Estimated by a model fitted to DFT

Q: What does ML-predicted HSE06 give for the calcium-cobalt pair (Ca_{Al}–Co_{i}) in wurtzite aluminum nitride in No. 186 (remark: shallow levels aren't counted)?
A: The (1+/2+) CTL below the CBM is 4.81 eV.

Task: estimate the estimated HSE06 result for the manganese-selenium pair (Mn_{Ti}–Se_{O}) in anatase titanium dioxide in No. 141 (remark: shallow levels aren't counted).
Answer: (1−/0) CTL below the CBM 1.38 eV